Estimated by a model fitted to DFT

cubic NbO (100) grown on cubic LiBr (110)
functional: ML-estimated r²SCAN+rVV10
remark: this method failed a lab check: work of separation
separation work: 0.67 J/m^2

tetragonal Y$_2$BiO$_2$ (101) grown on cubic ZrN (100)
functional: ML-estimated r²SCAN+rVV10
separation work: 1.25 J/m^2

orthorhombic LaYO$_3$ (001) grown on cubic AlSb (110)
functional: ML-estimated r²SCAN+rVV10
separation work: 1.83 J/m^2

Be(0001) on Bi2O3(010) (bismite structure)
functional: ML-estimated r²SCAN+rVV10
remark: this method failed a lab check: a work of adhesion's change between two substrates
ideal work of separation (W$_{sep}$): 1.19 J/m^2

Im-3m W(100) on F-43m NiMnSb(111)
functional: ML-estimated r²SCAN+rVV10
separation work: 4.26 J/m^2

Al (001) deposited on Al-terminated 211 MAX-structured Ta$_2$AlC (0001)
functional: ML-estimated r²SCAN+rVV10
remark: this method has passed no lab check, and failed one on pairs that react
ideal work of separation (W$_{sep}$): 2.51 J/m^2

monoclinic TaAs$_2$ (20-1) grown on hexagonal Pd$_2$Si (10-10)
functional: ML-estimated r²SCAN+rVV10
separation work: 2.31 J/m^2

hexagonal NbN (10-12) grown on monoclinic HfO$_2$ (11-1)
functional: ML-estimated r²SCAN+rVV10
remark: this method failed a lab check: work of separation
separation work: 2.45 J/m^2

cubic MgS (100) grown on orthorhombic BaGeO$_3$ (001)
functional: ML-estimated r²SCAN+rVV10
separation work: 0.71 J/m^2

rhombohedral Ni$_3$Se$_2$ (10-11) grown on B20 PdGa (100)
functional: ML-estimated r²SCAN+rVV10
separation work: 1.39 J/m^2

cubic MgPd (100) grown on tetragonal HfO$_2$ (001)
functional: ML-estimated r²SCAN+rVV10
remark: this method failed a lab check: work of separation
separation work: 1.42 J/m^2

orthorhombic HfTe$_5$ (010) grown on MAX-phase V$_2$GaC (0001)
functional: ML-estimated r²SCAN+rVV10
separation work: 2.23 J/m^2

tetragonal PdHg (101) grown on orthorhombic Pd$_2$B (010)
functional: ML-estimated r²SCAN+rVV10
separation work: 2.6 J/m^2

orthorhombic BaBr$_2$ (100) grown on pyrochlore Gd$_2$Ti$_2$O$_7$ (100)
functional: ML-estimated r²SCAN+rVV10
separation work: 0.8 J/m^2

D022 NbGa$_3$ (101) grown on C40 NbGe$_2$ (10-10)
functional: ML-estimated r²SCAN+rVV10
separation work: 2.94 J/m^2

pyroxene-type BiGaO$_3$ (100) grown on chalcopyrite CuBS$_2$ (101)
functional: ML-estimated r²SCAN+rVV10
separation work: 1.02 J/m^2

Pm-3m TiRu(100) on I4/mmm HfH2(101)
functional: ML-estimated r²SCAN+rVV10
separation work: 3.62 J/m^2

rhombohedral LiPb (10-11) grown on cubic C (110)
functional: ML-estimated r²SCAN+rVV10
remark: this method failed a lab check: work of separation
separation work: 1.73 J/m^2

Ca(111) on Sr-ended SrZrO3(101) (orthorhombic perovskite structure)
functional: ML-estimated r²SCAN+rVV10
remark: this method failed a lab check: a work of adhesion's change between two substrates
ideal work of separation (W$_{sep}$): 0.93 J/m^2

trigonal Ni$_2$In$_3$ (0001) grown on triclinic Bi$_4$O$_7$ (010)
functional: ML-estimated r²SCAN+rVV10
remark: this method failed a lab check: work of separation
separation work: 0.9 J/m^2

chalcopyrite CaGeN$_2$ (110) grown on monoclinic LuNbO$_4$ (010)
functional: ML-estimated r²SCAN+rVV10
separation work: 1.2 J/m^2

tetragonal BaNb$_4$O$_6$ (001) grown on hexagonal SrAs (10-10)
functional: ML-estimated r²SCAN+rVV10
remark: this method failed a lab check: work of separation
separation work: 1.3 J/m^2

tetragonal SnO$_2$ (100) grown on cubic Ag$_2$O (110)
functional: ML-estimated r²SCAN+rVV10
separation work: 1.31 J/m^2

Rh(111) on YVO4(110) (zircon structure)
functional: ML-estimated r²SCAN+rVV10
remark: this method failed a lab check: a work of adhesion's change between two substrates
ideal work of separation (W$_{sep}$): 1.01 J/m^2